Estimates for ideal, clean interfaces

Pmmn Cu3Al(100) on P-4m2 AlGaAs2(100) [zincblende (110)]; estimated r2SCAN+rVV10 (remark: this method failed a lab check: work of separation); separation work: 1.53 J m⁻²
F-43m GaAs(110) on Fm-3m NaI(110); estimated r2SCAN+rVV10; separation work: 0.25 J m⁻²